Within ML-r²SCAN, Sc₃O₃(PO₄) (R3m, no. 160) is found to have a magnetic moment per atom of 0.000 Bohr magnetons per atom.

Within ML-r2SCAN+rVV10, BaGe₃Bi₁₀Pt₇ (P31m, no. 157) is found to have a magnetic moment per atom of 0.000 Bohr magnetons per atom.

FeGaSbS (I2₁2₁2₁, no. 24) was studied in ML-HSE06, where its magnetic moment per atom equals 0.000 Bohr magnetons per atom.

Within ML-r²SCAN, Co₃AuAs₂ (Immm, no. 71) is found to have a magnetic moment per atom of 0.001 Bohr magnetons per atom.

Within ML-r2SCAN+rVV10, ScSbS₃ (R-3m, no. 166) is found to have a magnetic moment per atom of 0.000 Bohr magnetons per atom.

Within ML-r²SCAN, Cs₂GaP (Fmmm, no. 69) is found to have a magnetic moment per atom of 0.000 Bohr magnetons per atom.

Mn2N5 (R-3) was studied in ML-r2SCAN+U, where its magnetic moment per atom equals 0.002 Bohr magnetons per atom.

Within ML-r²SCAN, Sc₃Ni₄As₂B₂ (Immm, no. 71) is found to have a magnetic moment per atom of 0.000 Bohr magnetons per atom.

Within ML-r2SCAN+rVV10, TaO(PO₄) (C2/c, no. 15) is found to have a magnetic moment per atom of 0.000 Bohr magnetons per atom.

La₂Cl₂Te (R-3m, no. 166) was studied in ML-r2SCAN+D4, where its magnetic moment per atom equals 0.000 Bohr magnetons per atom.

Within ML-r²SCAN, K₃Ta₈Cu₇Ge₃O₃₄ (P2₁/c, no. 14) is found to have a magnetic moment per atom of 0.002 Bohr magnetons per atom.

Within ML-r2SCAN+U, Sr2Ga2GeO7 (P21) is found to have a magnetic moment per atom of 0.000 Bohr magnetons per atom.

ScIn2Al3O9 (P63cm) was studied in ML-r²SCAN, where its magnetic moment per atom equals 0.000 Bohr magnetons per atom.

Within ML-r²SCAN, LaCaTl (Pnma) is found to have a magnetic moment per atom of 0.001 Bohr magnetons per atom.

Rb3V(O2)4 (Cmce) was studied in ML-r²SCAN, where its magnetic moment per atom equals 0.000 Bohr magnetons per atom.

Within ML-r2SCAN+U, Lu₈Be₂₁Ni₇O₄₀ (P-43m, no. 215) is found to have a magnetic moment per atom of 0.001 Bohr magnetons per atom.

Hf₂RhC (P6₃/mmc, no. 194) was studied in ML-r²SCAN, where its magnetic moment per atom equals 0.000 Bohr magnetons per atom.

Within ML-r²SCAN, Y₇In₃ (P6₃mc, no. 186) is found to have a magnetic moment per atom of 0.318 Bohr magnetons per atom.

Within ML-r²SCAN, TiNb₄WC₅ (P-1, no. 2) is found to have a magnetic moment per atom of 0.000 Bohr magnetons per atom.

NdScBr₃ (C2/m, no. 12) was studied in ML-r2SCAN+rVV10 (remark: 4f moments left out), where its magnetic moment per atom equals 0.000 Bohr magnetons per atom.

Na₃TaCuAg₃F₁₃ (Cm, no. 8) was studied in ML-r²SCAN, where its magnetic moment per atom equals 0.030 Bohr magnetons per atom.

Within ML-r²SCAN, PdGeO (P222₁, no. 17) is found to have a magnetic moment per atom of 0.000 Bohr magnetons per atom.

Within ML-r²SCAN, MoMnZr₆ (P-6m2, no. 187) is found to have a magnetic moment per atom of 0.001 Bohr magnetons per atom.

SrMo₂O₇ (P-1, no. 2) was studied in ML-r²SCAN, where its magnetic moment per atom equals 0.000 Bohr magnetons per atom.